Rough figures, taken from calculations and perturbed at random

Crystal & Case & Theory & Fixed-charge binding energy (q = 0) [eV] \\
\hline
4H-SiC & gallium on the silicon site next to nitrogen at a carbon site & approximate HSE06 & 1.06 \\